Values estimated by a neural network for known or invented materials (not first-principles results).

Calculations on a (112)-oriented surface of Ba6MnO8Zn in P4/mmm, tetragonal with ML-r2SCAN+U yield a surface energy per unit area of 0.61 J/m².